Surrogate-model predictions for materials that may not exist (not first-principles results).

1. (100) BaLu2O4 surface (Pnma, #62), from the bulk band edges: ML-r2SCAN meta-GGA valence band maximum below the vacuum level 3.01 eV